Machine-learning estimates, not calculations

α-quartz SiO2, first-neighbour pair formed by S occupying one O site and the P_Si substitutional defect; estimated HSE06 (remark: shallow levels aren't counted); thermodynamic charge transition level (+2/+1) from the valence band: 0.02 eV
alpha-Al2O3 [R-3c], Sr_Al-Te_O complex; ML-HSE06 (remark: shallow levels aren't counted); thermodynamic charge transition level (+5/+4) from the valence band: 0.22 eV